Machine-learning estimates, not calculations

Calculations on an extra, interstitial Mn atom beside a H atom at an interstitial site in wurtzite ZnO (P63mc) with ML-estimated HSE06 (remark: shallow levels aren't counted) yield a thermodynamic charge transition level (+2/+1) from the valence band of 1.62 eV.

With ML-HSE06, we obtain for Ti substituting for Ga and the Li interstitial on neighbouring sites in beta-Ga2O3 (C2/m) a binding energy evaluated at mid-gap of -0.38 eV.

With surrogate r2SCAN meta-GGA, we obtain for interstitial vanadium diffusion in rutile O2Sn (#136) (+1 charge state) a migration barrier of 0.83 eV.

With surrogate HSE06, we obtain for a Nb atom occupying a Si site next to a N atom at an interstitial site in zinc-blende SiGe (an ordered alloy) a binding energy (positive if they attract) (Nb_Si(0) + N_i(-1) → Nb_Si–N_i(-1)) of 0.59 eV.

Calculations on Ge at a site normally held by Si adjacent to Li at an interstitial site in 4H-SiC with surrogate HSE06 yield an association energy for Ge_Si(0) + Li_i(-1) → Ge_Si–Li_i(-1) of 0.07 eV.

Calculations on Mo_i in charge state +3 in GaP (F-43m) (zinc-blende) with ML-r2SCAN yield a migration energy of 1.85 eV.

Calculations on the As_Hf substitutional defect as a nearest neighbour of Ti occupying one Hf site in HfO2 (Pca21) with ML-estimated HSE06 (remark: shallow levels aren't counted) yield a +2/+1 thermodynamic level (from VBM) of 0.48 eV.

With ML-predicted HSE06, we obtain for a single Zn atom replacing Mg directly beside one Mn atom in an interstitial position in rock-salt MgO a defect-pair binding energy for Zn_Mg(0) + Mn_i(0) → Zn_Mg–Mn_i(0) of 0.56 eV.